Output of a DFT surrogate for real and hypothetical materials (not first-principles results).

When Hf3NbN [Pm-3m] is calculated with ML-r2SCAN meta-GGA, the plasma energy ħω_p (r2SCAN) is 4.63 eV.
When Ni3Pb2Si [P63/mmc] is calculated with ML-r2SCAN meta-GGA, the plasma energy is 4.85 eV.
We ran ML-r2SCAN meta-GGA on tetragonal Zr5Co2Pd [I4/mcm] and found that its plasma energy is 2.19 eV.
When trigonal CsPt2Sn3 [P-3m1] is calculated with ML-r2SCAN meta-GGA, the plasma energy is 3.77 eV.
When SrCa2LaSe4 [P2/m] is calculated with ML-r²SCAN+rVV10, the plasma energy is 3.12 eV.
When tetragonal Ba2PtGa4Sn2 [I4/mmm] is calculated with ML-r2SCAN meta-GGA, the plasma energy is 3.78 eV.
When tetragonal BaPt2In2 [I4/mmm] is calculated with ML-r2SCAN meta-GGA, the plasma energy is 5.16 eV.
When orthorhombic Hf2Ag3In2 [Cmcm] is calculated with ML-r2SCAN meta-GGA, the plasma energy is 3.27 eV.
We ran ML-r²SCAN+rVV10 on monoclinic CoAu2Te5 [C2/m] and found that its plasma energy is 3.36 eV.
When HfNbSb [Pnma] is calculated with ML-r2SCAN meta-GGA, the plasma energy is 3.05 eV.
We ran ML-r2SCAN meta-GGA on tetragonal Fe2GaAl [I4/mmm] and found that its plasma energy is 3.80 eV.
When orthorhombic Tl2PdTe2 [Immm] is calculated with ML-r2SCAN meta-GGA, the plasma energy is 2.27 eV.